# Values estimated by a neural network for known or invented materials (not first-principles results)

Q: What does ML-DFT (r2SCAN) give for the (211) surface of Sn₆Ir₇Mg₄ in Im-3m, no. 229?
A: The work function is 4.26 eV.

Q: What does ML-DFT (r2SCAN) give for the (11-20) surface of Ta₈Ac₃O₁₂ in R3m, no. 160?
A: The work function is 3.07 eV.

Q: What does ML-DFT (r2SCAN) give for the (210) surface of Ca₃NaB in Pm-3m, no. 221?
A: The work function is 2.73 eV.

Q: What does ML-r2SCAN+rVV10 give for the (001) surface of Ru₂NbHf in P4/mmm, no. 123?
A: The work function is 3.31 eV.

Q: What does ML-DFT-PBEsol give for the (20-1) surface of AlAu₂Pd₈ in C2/m, no. 12?
A: The work function is 5.17 eV.

Task: estimate the ML-DFT (r2SCAN) result for the (100) surface of Sr3Ir4In4 in I-43m.
Answer: work function 3.34 eV

Q: What does ML-DFT (r2SCAN) give for the (001) surface of CuYN₂ in P4/nmm, no. 129?
A: The work function is 4.20 eV.

Task: estimate the ML-DFT (r2SCAN) result for the (101) surface of GaSc₄Te in Pnma, no. 62.
Answer: work function 3.24 eV